Machine-learning estimates, not calculations

According to estimated HSE06, the (Cr_i + N_i) complex in m-HfO2 (remark: shallow levels aren't counted) has a transition level ε(6+/5+) measured from the VBM of 0.54 eV.